{"formula": "bilayer HgTaSe3", "xc": "ML-r2SCAN+rVV10", "remark": "this method failed a lab check", "work of separation [J m⁻²]": 0.341}
{"formula": "TaSe₂ bilayer (space group No. 160)", "xc": "ML-r2SCAN+rVV10", "remark": "this method failed a lab check", "work of separation [J m⁻²]": 0.359}
{"formula": "TaOsTe₄ homobilayer", "xc": "ML-r2SCAN+rVV10", "remark": "this method failed a lab check", "work of separation [J m⁻²]": 0.364}
{"formula": "PtTeS homobilayer", "xc": "ML-r2SCAN+rVV10", "remark": "this method failed a lab check", "work of separation [J m⁻²]": 0.359}
{"formula": "AsCl₃ homobilayer", "xc": "ML-r2SCAN+rVV10", "remark": "this method failed a lab check", "work of separation [J m⁻²]": 0.168}
{"formula": "bilayer ZrI2", "xc": "ML-r2SCAN+rVV10", "remark": "this method failed a lab check", "work of separation [J m⁻²]": 0.250}
{"formula": "bilayer SnTe2", "xc": "ML-r2SCAN+rVV10", "remark": "this method failed a lab check", "work of separation [J m⁻²]": 0.323}
{"formula": "bilayer VTe2", "xc": "ML-r2SCAN+rVV10", "remark": "this method failed a lab check", "work of separation [J m⁻²]": 0.361}
{"formula": "ZrBr₂ homobilayer", "xc": "ML-r2SCAN+rVV10", "remark": "this method failed a lab check", "work of separation [J m⁻²]": 0.250}
{"formula": "bilayer AuAgCl4", "xc": "ML-r2SCAN+rVV10", "remark": "this method failed a lab check", "work of separation [J m⁻²]": 0.233}
{"formula": "Ta₂AgF₁₂ homobilayer", "xc": "ML-r2SCAN+rVV10", "remark": "this method failed a lab check", "work of separation [J m⁻²]": 0.259}
{"formula": "Ta₂CuF₁₂ homobilayer", "xc": "ML-r2SCAN+rVV10", "remark": "this method failed a lab check", "work of separation [J m⁻²]": 0.287}
{"formula": "GeBi₂Te₄ homobilayer", "xc": "ML-r2SCAN+rVV10", "remark": "this method failed a lab check", "work of separation [J m⁻²]": 0.314}
{"formula": "bilayer RhNiNb4", "xc": "ML-r2SCAN+rVV10", "remark": "this method failed a lab check", "work of separation [J m⁻²]": 0.390}
{"formula": "AlTe homobilayer", "xc": "ML-r2SCAN+rVV10", "remark": "this method failed a lab check", "work of separation [J m⁻²]": 0.215}